Calculated results with some random noise added

crystal  case  method  remark  result
SiC  Ga in interstitial configuration in the +3 charge state, 4H  approximate HSE06  -  migration barrier (within the (0 0 1) plane) 2.09 eV
wurtzite AlN  extra H atom between lattice sites and O substituting for N on neighbouring sites  approximate HSE06  -  energy gain upon O_N(+1) + H_i(+1) → O_N–H_i(+2) -0.59 eV
α-Al2O3  complex of F replacing an O atom and Ga substituting for Al  approximate HSE06  some electrons of Ga_Al(-2) may be the host's own  pair binding energy (F_O(+1) + Ga_Al(-2) → F_O–Ga_Al(-1)) 1.76 eV
monoclinic HfO2  carbon substituting for oxygen paired with tantalum in place of one hafnium atom  approximate HSE06  -  binding energy in the neutral charge state 2.43 eV
GaN  Ar atom at an interstitial site carrying total charge 0, wurtzite  approximate r2SCAN  -  energy barrier for diffusion (excluding formation) (within the (0 0 1) plane) 0.7 eV
diamond cubic Si  nearest-neighbour configuration of the O_i defect and an interstitial N atom  approximate HSE06  -  binding energy with pair and constituents neutral 0.52 eV